crystal	space group	case	theory	remark	result
film of Na(110) (Im$\bar{3}$m) on MgO(100) (Fm$\bar{3}$m)	-	-	ML-r2SCAN+rVV10	this method failed a lab check	work of separation 0.29 J/m²
TiSi$_{2}$(001) (Cmcm) contact on MgPdF$_{6}$(01$\bar{1}$2) (R$\bar{3}$)	-	-	ML-r2SCAN+rVV10 with HSE06 band edges	this method failed a lab check	electron barrier 0.92 eV
In$_{0.125}$Al$_{0.875}$As$_{0.1875}$Sb$_{0.8125}$/AlP, coherently strained to (001)-oriented CdTe	-	-	ML-HSE06+SOC	this method failed a lab check	electron barrier from the first layer into the second -0.92 eV
CaLa2Te4	I-42d	-	ML-r2SCAN and r2SCAN+rVV10	-	static dielectric constant 21.9
(10$\bar{1}$2)-oriented hexagonal Au$_{6}$Ru$_{9}$Cu$_{19}$ surface	P6$_{3}$/mmc	-	ML-DFT-r2SCAN	-	work function 4.76 eV
orthorhombic Mg$_{17}$Be$_{3}$O$_{20}$	Pmm2	temperature: 300	ML-DFT-r2SCAN	-	mean lattice thermal conductivity with one isotope of each element at 300 K by the Boltzmann equation in r2SCAN 21.2 W/(m K)
Sc dissolved in Ni at 450 K	-	-	ML-DFT-r2SCAN	-	free energy of segregation to grain boundaries -0.98 eV
monoclinic InMg$_{5}$S$_{6}$	C2/m	-	ML-DFT-r2SCAN	-	electron effective mass 1.47 electron masses